Estimated by a model fitted to DFT

| crystal | method | remark | W_sep [J m-2] |
|---|---|---|---|
| cubic Mo(110) on top of rhombohedral CuGaO2(11-20) | ML-r2SCAN+rVV10 | this method failed a lab check: work of separation | 2.18 |
| cubic CoAl(110) on top of orthorhombic Sb2Se3(100) | ML-r2SCAN+rVV10 | this method failed a lab check: work of separation | 1.34 |